formula; space group; system; method; result
LuHf2Pt3Sn2Bi; I-4m2; -; ML-r2SCAN; isotopically pure average lattice thermal conductivity at 300 K (r2SCAN, BTE) 8.0 W m-1 K-1
Gd2O2S; P-3m1; temperature: 300; ML-r2SCAN; isotopically pure average lattice thermal conductivity at 300 K (r2SCAN, BTE) 15.1 W m-1 K-1
CsLaTeSe; F-43m; temperature: 300; ML-r2SCAN+rVV10; isotopically pure average lattice thermal conductivity at 300 K (r2SCAN, BTE) 2.14 W m-1 K-1
Cu4TiS4; P312; temperature: 300; ML-r2SCAN; isotopically pure average lattice thermal conductivity at 300 K (r2SCAN, BTE) 1.80 W m-1 K-1
RbK2LiGe2Si2; Pnma; for T = 300 K; ML-r2SCAN; kL (no isotope scattering) 0.51 W m-1 K-1
LiSnSbS4; C2; for T = 300 K; ML-r2SCAN+rVV10; kL (no isotope scattering) 1.69 W m-1 K-1
Na3Ca3LaP4; P63mc; for T = 300 K; ML-r2SCAN; kL (no isotope scattering) 1.28 W m-1 K-1
Ga3B4Te3S6; Aem2; for T = 300 K; ML-r2SCAN+rVV10; kL (no isotope scattering) 6.7 W m-1 K-1
Y4MnN5; C2/m; for T = 300 K; ML-r2SCAN; kL (no isotope scattering) 8.1 W m-1 K-1
magnesium ferrite (MgFe2O4); P2/c; for T = 300 K; ML-r2SCAN; kL (no isotope scattering) 15.0 W m-1 K-1
K4HgAs2; R-3m; for T = 300 K; ML-r2SCAN+rVV10; kL (no isotope scattering) 1.26 W m-1 K-1
ZnSn2O3; Cmcm; -; ML-r2SCAN+rVV10; isotopically pure average lattice thermal conductivity at 300 K (r2SCAN, BTE) 3.8 W m-1 K-1
LiS2; Pnnm; for T = 300 K; ML-r2SCAN; kL (no isotope scattering) 2.71 W m-1 K-1
SeGe2O4; I41/amd; at 300 K; ML-r2SCAN+U; kL (no isotope scattering) 4.6 W m-1 K-1
Ca6Bi2AsP; P21/c; for T = 300 K; ML-r2SCAN; kL (no isotope scattering) 0.92 W m-1 K-1
CeTh2N4; Pbam; -; ML-r2SCAN; isotopically pure average lattice thermal conductivity at 300 K (r2SCAN, BTE) 8.0 W m-1 K-1
Ca4SeS3; C2/m; -; ML-r2SCAN+rVV10; isotopically pure average lattice thermal conductivity at 300 K (r2SCAN, BTE) 10.8 W m-1 K-1
magnesium indium selenide (MgIn2Se4); P4/nnc; for T = 300 K; ML-r2SCAN+rVV10; kL (no isotope scattering) 3.7 W m-1 K-1
In2Te2Se; Cc; at 300 K; ML-r2SCAN+rVV10; kL (no isotope scattering) 1.73 W m-1 K-1
monoclinic sodium hexafluoroaluminate; -; -; ML-r2SCAN; isotopically pure average lattice thermal conductivity at 300 K (r2SCAN, BTE) 1.50 W m-1 K-1
BaMgSb2O7; Ama2; for T = 300 K; ML-r2SCAN; kL (no isotope scattering) 6.1 W m-1 K-1
AgAlSeS; Pmm2; -; ML-r2SCAN+rVV10; isotopically pure average lattice thermal conductivity at 300 K (r2SCAN, BTE) 1.33 W m-1 K-1
AlO(NO3); P21/c; at 300 K; ML-r2SCAN; kL (no isotope scattering) 3.9 W m-1 K-1
SnGe3S6; P21; at 300 K; ML-r2SCAN; kL (no isotope scattering) 1.07 W m-1 K-1